According to ML-HSE, Li3Sr2TaN4 (C2/c) has an optical dielectric constant of 4.76. At the ML-r²SCAN level, SrSc2F8 (P31m) shows an optical dielectric constant of 2.44. According to ML-HSE, BaPt4P6 (C2/c) has an optical dielectric constant of 14.9. At the ML-HSE level, CsNaMnO2 (Cccm, #66) shows an optical dielectric constant of 3.37. According to ML-r²SCAN, Ag2ZnSiSe2S2 (Cmmm, #65) has an optical dielectric constant of 6.33. At the ML-r2SCAN and PBEsol+U level, Ag2CrS2F (P-3m1, #164) shows an optical dielectric constant of 11.2. At the ML-HSE level, HgBe2Te3 (Cc, #9) shows an optical dielectric constant of 8.1. At the ML-r2SCAN and r2SCAN+rVV10 level, Mg4HgTe5 (P3m1, #156) shows an optical dielectric constant of 6.15. According to ML-HSE, BaLa2Se2F4 (I4/mmm, #139) has an optical dielectric constant of 4.46. At the ML-HSE level, Ba2Ni(BO3)2 (C2/m) shows an optical dielectric constant of 3.30. According to ML-HSE, TlMnAs3S6 (P1, #1) has an optical dielectric constant of 6.53. According to ML-HSE, Pb2CuWO6 (P1, #1) has an optical dielectric constant of 5.42.